Surrogate-model predictions

P4/mmm NbRu(101) on Im-3m Ra(110)
functional: ML-estimated r2SCAN+rVV10
ideal work of separation: 1.71 J m⁻²